Surrogate-model predictions

Within ML-r²SCAN+rVV10, P42/mnm MgF2(110) on F-43m DyNiSb(110) is found to have a work per unit area to separate the interface into two free surfaces of 0.96 J/m2. Within ML-r²SCAN+rVV10, Immm Ti3B4(001) on Pbcm CaNb2O4(010) (remark: this method failed a lab check: work of separation) is found to have a work per unit area to separate the interface into two free surfaces of 0.73 J/m2. Within ML-r²SCAN+rVV10, bcc K(111) with a CsCl-type NdCd(100) overlayer is found to have a work per unit area to separate the interface into two free surfaces of 0.77 J/m2. Within ML-r²SCAN+rVV10, tetragonal BaO2(001) with a C15 HfMo2(100) overlayer (remark: this method failed a lab check: work of separation) is found to have a work per unit area to separate the interface into two free surfaces of 5.18 J/m2.